Machine-learning estimates, not calculations

Compound; Symmetry; System; Theory; Result
zinc-blende InP; F-43m; As_In-B_In pair; ML-predicted HSE06; fixed-charge binding energy for As_In(+2) + B_In(0) → As_In–B_In(+2) 0.03 eV
wurtzite AlN; -; Fe_Al-Fe_Al complex; ML-HSE06; binding energy when E_F lies at the conduction band's bottom -0.31 eV